RhGe contact on ZnSe(001); ML-DFT-r2SCAN; specific interface energy γ_i: 1.30 J m-2
Sc5Si3 on 3C-SiC(110); ML-DFT-r2SCAN; specific interface energy γ_i: 1.81 J m-2
Ti₅Si₃ contact on InGaP₂(001); ML-DFT-r2SCAN; specific interface energy γ_i: 0.00 J m-2
CoZn₁₃ contact on InGaP₂(110); ML-DFT-r2SCAN; specific interface energy γ_i: 0.68 J m-2
ZrGa contact on InP(110); ML-DFT-r2SCAN; specific interface energy γ_i: -0.31 J m-2
Pd₅B₂ contact on Si(100), with Mo segregated at the interface; ML-DFT-r2SCAN; specific interface energy γ_i: 0.32 J m-2
TaNi₂ contact on CdTe(001); ML-DFT-r2SCAN; specific interface energy γ_i: 1.16 J m-2
NiAs contact on F-terminated diamond(111); ML-DFT-r2SCAN; specific interface energy γ_i: -4.40 J m-2
PtGe₂ contact on InGaP₂(110); ML-DFT-r2SCAN; specific interface energy γ_i: 0.65 J m-2
Au₃In contact on CdTe(110); ML-DFT-r2SCAN; specific interface energy γ_i: 0.40 J m-2
NbAl₃ contact on F-terminated diamond(110); ML-DFT-r2SCAN; specific interface energy γ_i: -3.44 J m-2
La₄Rh₃ contact on Si(110), with Ge segregated at the interface; ML-DFT-r2SCAN; specific interface energy γ_i: -0.34 J m-2
TiNi contact on 4H-SiC(0001); ML-DFT-r2SCAN; specific interface energy γ_i: 1.17 J m-2
Nb contact on ZnTe(110); ML-DFT-r2SCAN; specific interface energy γ_i: 0.71 J m-2
PtIn₂ contact on InAs(100); ML-DFT-r2SCAN; specific interface energy γ_i: 0.90 J m-2
PdIn contact on ZnSe(001); ML-DFT-r2SCAN; specific interface energy γ_i: 0.84 J m-2